Machine-learning estimates (not first-principles results)

Calculations on the amorphous SiO2/HfO2 interface modified by an oxide layer of 50 at.% Ta and 50 at.% Ce on a cation basis with ML-r²SCAN (remark: a learned potential made the glass; this method failed a lab check; the HfO2 is largely crystalline) yield a ΔVT of -0.434 V.
With ML-r²SCAN, we obtain for the (001) surface of Au4In5 (I4/mmm) an E_vac − EF of 4.22 eV.